Machine-learning estimates for real and hypothetical materials:

When a neutral Se vacancy in BiInSe [C2/m] (Se-rich) is calculated with ML-r2SCAN+rVV10, the formation energy E_f is 2.37 eV.
We ran ML-r2SCAN meta-GGA on a neutral vacancy on the oxygen sublattice in tetragonal Sb₂PdO₄ [P4/ncc] (O-rich) and found that its formation energy E_f is 3.18 eV.
When a neutral vacancy on the oxygen sublattice in orthorhombic Zn₃Si₂O₇ [Cmc2₁] (O-rich) is calculated with ML-r2SCAN meta-GGA, the formation energy E_f is 4.94 eV.
We ran ML-r2SCAN+U on a neutral vacancy on the scandium sublattice in orthorhombic Ca₂MnScSe₅ [Ima2] (Sc-rich) and found that its formation energy E_f is 6.58 eV.